Learned estimates of DFT results for known or invented materials:

Crystal	Symmetry	Case	Theory	Remark	Result
GePo₂O₆	Pbcn, No. 60	-	ML-hybrid DFT (HSE06)	-	predicted band gap 3.62 eV
Al with Li in solid solution (550 K)	-	-	ML-DFT (r2SCAN)	-	free energy change per solute atom on segregation from the bulk to grain boundaries -0.22 eV
Nb5VW2	I4/mmm	-	ML-DFT (r2SCAN)	-	predicted band gap 0.00 eV
Cu₂CdSnSe₂S₂	C2, No. 5	Geᵢ center	an ML model of the study of a defect (r²SCAN, against HSE06's band edges)	further charges may be stable	defect formation energy E_f (E_F at midgap, most favorable chemical potentials) 2.55 eV
In₀.₅₆₂₅Al₀.₄₃₇₅As/GaP₀.₅Sb₀.₅ heterojunction, (001) orientation, at the in-plane lattice constant of GaAs	-	-	ML-HSE06 + spin-orbit coupling	this method failed a lab check	conduction-band offset (GaP₀.₅Sb₀.₅ minus In₀.₅₆₂₅Al₀.₄₃₇₅As) 0.33 eV
film of Pm3̄m NbO(100) on Cmce P(010)	-	-	ML-r²SCAN+rVV10 with HSE06 band edges	this method failed a lab check	n-type Schottky barrier 0.32 eV
ScZrNi₂Si₂	R3m, No. 160	-	ML-r²SCAN+rVV10	-	shear modulus 81 GPa
BaZr(AsO₄)₂	P3̄, No. 147	-	ML-DFT (r2SCAN)	-	predicted band gap 4.81 eV
YBa deposited on a-Al₂O₃, interfacial oxygen 2 nm⁻²	-	-	ML-DFT (r2SCAN)	a learned potential made the glass	work of adhesion W_ad for rigid separation 2.83 J/m^2
Sc₉Ga₁₀Co₅Cu₆	Pm, No. 6	-	ML-DFT (r2SCAN)	-	shear modulus 51 GPa
SrPt2O4	P-43m	-	ML-DFT (r2SCAN)	-	ω_p 2.41 eV
a-N₀.₉Si₀.₁O₂.₄₅/monolayer WS₂ insulator-semiconductor interface	-	-	ML-r²SCAN with hybrid band edges	a learned potential made the glass; this method failed a lab check	electron barrier height 1.27 eV
GeSiON₂	Cm, No. 8	V(N)⁰ center, N-rich limit	ML-DFT (r2SCAN)	-	formation energy E_f 4.06 eV
AgMg(110) on Ti-ended Ti2SnC(0001) (211 MAX structure)	-	-	ML-r²SCAN+rVV10	this method failed a lab check	work of interfacial separation per unit area 3.09 J/m^2
Sb(0001)/Ni₂Si(100) (Co2Si type) interface	-	-	ML-r²SCAN+rVV10	this method failed a lab check	work of interfacial separation per unit area 1.48 J/m^2
Li₂PbSiTe₄	I4̄2m, No. 121	(110) surface	ML-r²SCAN+rVV10	-	VBM depth below vacuum 5.16 eV
ThTaN₃	Pnma, No. 62	(110) surface	ML-DFT (r2SCAN)	-	VBM depth below vacuum 4.87 eV
CaZn₃(NH₂)₂F₆	Pmn2₁, No. 31	(110) surface	ML-DFT (r2SCAN)	-	surface energy σ 0.37 J/m^2
MgHf₄W₂Bi	P6̄m2, No. 187	-	ML-DFT (r2SCAN)	-	predicted band gap 0.00 eV
TaC(100)–monolayer SnO interface	-	-	ML-r²SCAN+rVV10 with HSE06 band edges	this method failed a lab check	n-type Schottky barrier 1.30 eV
Fm3̄m Li₂S(111) deposited on P6₃/mmc WSe₂(0001)	-	-	ML-r²SCAN+rVV10 with HSE06 band edges	-	valence-band offset (Li₂S minus WSe₂) -0.21 eV
Ru₂CoB	I4̄, No. 82	(110) surface	ML-RPBE	-	*OH adsorption energy ΔE from RPBE -0.31 eV
Mn2GaCrS4	P21/m	interstitial H	ML-hybrid DFT (HSE06)	further charges may be stable	trap level E_t − E_v (+1/0) 0.94 eV
β-Al₁.₂₅In₀.₅Ga₀.₂₅O₃/β-Al₁.₅In₀.₂₅Ga₀.₂₅O₃ heterojunction, (001) orientation, at the in-plane lattice constant of β-Al₀.₅Ga₁.₅O₃	-	-	an ML model of a dielectric-dependent hybrid + spin-orbit coupling	this method failed a lab check	conduction-band offset (β-Al₁.₅In₀.₂₅Ga₀.₂₅O₃ minus β-Al₁.₂₅In₀.₅Ga₀.₂₅O₃) 0.48 eV